- Y-In-Pd-Pt compound Y2In8Pd8Pt (R-3m, no. 166): ML-DFT-r2SCAN volume-specific absorption cross-section σ_abs/V of a small sphere in H₂O (400–700 nm) 24.4 μm²/μm³